At the ML-DFT-r2SCAN level, the TmWO4Cl(01-1) surface (space group P-1) (from the bulk band edges) (remark: 4f levels left out) shows an IP of 8.38 eV. At the ML-DFT-r2SCAN level, the Al2ScOsO6(311) surface (space group Fm-3m) shows an IP of 4.63 eV. At the ML-DFT-r2SCAN level, a crystalline Mo3HfN4 electrode on a-Al2O3 (remark: a learned potential made the glass; this method failed a lab check) shows a gate electrode EWF of 3.45 eV. According to ML-DFT-r2SCAN, MgH2 (space group Ibam) (remark: without LO-TO splitting) has a highest-frequency Γ mode without LO–TO splitting of 1532 cm-1. At the ML-DFT-r2SCAN level, Nd2W2O9 (space group P21/c) shows a static k value of 22.7. At the ML-r2SCAN+rVV10 level, the trigonal Ta2N(10-10)/tetragonal Ba3SiO5(001) interface (remark: this method failed a lab check) shows a work of interfacial separation of 1.90 J/m². According to ML-DFT-r2SCAN, the ThZr2Al4GaSi2(201) surface (space group C2/m) has an E_vac − E_F of 3.97 eV. At the ML-DFT-r2SCAN level, nickel-aluminum metallic glass (78 at.% Ni and 22 at.% Al) (remark: a learned potential made the glass; the modulus is about 15% above a fully relaxed glass's) shows an elastic modulus (E) of 126 GPa.